Learned estimates of DFT results for materials that may not exist (not calculations)

ML-r2SCAN+U run on trigonal FeNiNaF₆ (space group No. 163) finished: F_vib(50 K) = 51.5 meV atom⁻¹
ML-r²SCAN run on rhombohedral DyOF finished: F_vib(50 K) = 54.0 meV atom⁻¹
ML-r²SCAN run on cubic Na₆Mg₂Pb₄O₁₆S (space group No. 203) finished: F_vib(50 K) = 62.1 meV atom⁻¹
ML-r²SCAN run on trigonal In₇Ga₇H₆C₁₂O₂₄ (space group No. 164) finished: F_vib(50 K) = 108.7 meV atom⁻¹